{"formula": "YSnF7", "sg": "P21/c", "case": "(10-1) surface, from the bulk band edges", "xc": "ML-r2SCAN", "ionization potential (IP) [eV]": 10.7}
{"formula": "a-Ge₉Si₃₃Te₅₈ (at.%)", "xc": "ML-r2SCAN+rVV10", "remark": "a learned potential made the glass", "modulus of elasticity [GPa]": 21}
{"formula": "Tl₄Ge₈S₃ (0001)", "sg": "P3̄m1", "xc": "ML-r2SCAN+rVV10", "surface energy σ [J/m²]": 0.2}
{"formula": "Pd₂V₂O₇ (201̄)", "sg": "C2/m", "case": "from the bulk band edges", "xc": "ML-r2SCAN+U", "ionization potential (IP) [eV]": 6.8}